Properties predicted by machine learning for materials that may not exist:

Within ML-r2SCAN, the 4H-SiC(000-1)/TiIr3 interface is found to have an interface energy of 1.22 J/m².